# Properties predicted by machine learning for possibly hypothetical materials (not first-principles results)

ML-r2SCAN predicts that trigonal Ag4 In3 Nd2 in P-3m1, #164 has a rms Fermi velocity of 5.6 ×10⁵ m/s.
ML-r2SCAN predicts that orthorhombic Co1 Cr2 Rh1 in Pmmm, #47 has a rms Fermi velocity of 2.9 ×10⁵ m/s.
ML-r2SCAN predicts that tetragonal La4 Pt4 Y5 in I4/m, #87 has a rms Fermi velocity of 2.2 ×10⁵ m/s.
ML-r2SCAN predicts that hexagonal Al3 Sr2 W1 in P63/mmc, #194 has a rms Fermi velocity of 3.6 ×10⁵ m/s.